Machine-learning estimates, not calculations

With estimated HSE06, we obtain for a single Cl atom replacing O with In substituting for Al as its nearest neighbour in theta-Al2O3 (C2/m) a charge-conserving binding energy for Cl_O(-1) + In_Al(0) → Cl_O–In_Al(-1) of 0.86 eV. Calculations on a single B atom replacing Zr in the first coordination shell of Ti occupying one Zr site in monoclinic ZrO2 with ML-estimated HSE06 (remark: shallow levels aren't counted) yield a transition level above valence band (0/-1) of 1.04 eV. With ML-HSE06, we obtain for Zr on Al's site next to interstitial F in zinc-blende AlAs (F-43m) (remark: shallow levels aren't counted) a transition level above valence band (+2/0) of 0.16 eV. With ML-predicted HSE06, we obtain for the nearest-neighbour configuration of a vacancy left by a missing Si atom and the Si_C substitutional defect in 4H-SiC (P63mc) (remark: shallow levels aren't counted) a transition level above valence band (+2/+1) of 0.34 eV. With ML-predicted HSE06, we obtain for the Hf_Si-S_O complex in α-quartz SiO2 (remark: shallow levels aren't counted) a thermodynamic charge transition level (+2/+1) from the valence band of 1.23 eV. Calculations on the Ge_La-N_O complex in hexagonal La2O3 with surrogate HSE06 (remark: shallow levels aren't counted) yield a thermodynamic +6/+5 level above the valence band of 1.07 eV. Calculations on a complex of fluorine on the oxygen site and rhenium on the hafnium site in monoclinic HfO2 with ML-estimated HSE06 yield a binding energy with pair and constituents neutral of 1.01 eV. Calculations on the Cd_Si-Fe_i pair in diamond cubic Si with ML-predicted HSE06 (remark: shallow levels aren't counted) yield a +1/0 ionization level above the VBM of 0.24 eV.